Estimated by a model fitted to DFT

{"compound": "film of B13C2(01-12) [R-3m] on Co(0001) [P6_3/mmc]", "method": "surrogate r²SCAN+rVV10", "work of separation per unit area [J m⁻²]": 4.19}
{"compound": "film of Ir2Si(010) [Pnma] on LaPt2(100) [Fd-3m]", "method": "surrogate r²SCAN+rVV10", "work of separation per unit area [J m⁻²]": 3.28}
{"compound": "film of Pd4Se(100) [P-42_1c] on Pt3Si(10-1) [C2/m]", "method": "surrogate r²SCAN+rVV10", "work of separation per unit area [J m⁻²]": 3.28}
{"compound": "Pm-3n V3Sn(110) on Fm-3m Ag(100)", "method": "surrogate r²SCAN+rVV10", "work of separation per unit area [J m⁻²]": 2.78}
{"compound": "Sr(111)/GaN(11−20) stack", "method": "surrogate r²SCAN+rVV10", "remark": "this method failed its lab check", "interface separation energy [J m⁻²]": 1.7}
{"compound": "Pm-3m MgPd(110) on P-43m Cu3NbSe4(110)", "method": "surrogate r²SCAN+rVV10", "remark": "this method failed a lab check: work of separation", "work of separation per unit area [J m⁻²]": 1.21}
{"compound": "film of V2GaC(10-10) [P6_3/mmc] on BaZnO2(01-12) [P3_121]", "method": "surrogate r²SCAN+rVV10", "remark": "this method failed a lab check: work of separation", "work of separation per unit area [J m⁻²]": 1.19}
{"compound": "Be(0001)/WO2(100) stack", "method": "surrogate r²SCAN+rVV10", "remark": "this method has passed no lab check, and failed one on pairs that react", "interface separation energy [J m⁻²]": 1.65}